Zn3P2 (space group Ia-3) | ML-DFT-r2SCAN | phonon contribution to the Helmholtz free energy (T = 50 K) 33.6 meV/atom
ilmenite potassium metaantimonate, evaluated at temperature T = 300 K | ML-DFT-r2SCAN | median free path ℓ of the phonons that carry heat 34.5 nm
lanthanum magnesium aluminum silicide (LaMgAl$_{4}$Si$_{2}$) (space group P3, No. 143) | ML-DFT-r2SCAN | reflectance at the dip 57.9 %
Ba$_{5}$SrTe$_{2}$O$_{12}$ (space group I4$_{1}$/a, No. 88) | ML-DFT-r2SCAN | theoretical density 6.19 g cm⁻³
Rb2CrFe2SnCl12 (space group Pmn21) | ML-r2SCAN+U+rVV10 | separation of the two highest valence bands in the VBM spin channel 0.026 eV
ruthenium tin gallium oxide (RuSn$_{6}$Ga$_{2}$O$_{8}$) (space group Fm$\bar{3}$m, No. 225) | ML-DFT-r2SCAN | c$_{v}$ at 298 K 0.328 J/g·K
Sc$_{8}$Si$_{3}$Se$_{3}$S (space group P1, No. 1) | ML-DFT-r2SCAN | position of the lowest plasmon resonance 17.1 eV
Dy$_{5}$GeSb$_{4}$ (space group I4/mmm, No. 139) | ML-DFT-r2SCAN | ν 0.278